Surrogate-model predictions

At the ML-r²SCAN+rVV10 level, TbHg (110)/KF (100) (remark: this method failed a lab check: work of separation) shows an interface separation energy of 0.47 J/m2.

At the ML-r²SCAN+rVV10 level, Cu2MgSiSe4 (010)/CaMg2As2 (10-11) shows an interface separation energy of 0.44 J/m2.

According to ML-r²SCAN+rVV10, Hf5Te4 (110)/Pd2Ge (11-21) has an interface separation energy of 1.81 J/m2.

According to ML-r²SCAN+rVV10, CdGeAs2 (101)/PbF2 (110) has an interface separation energy of 0.43 J/m2.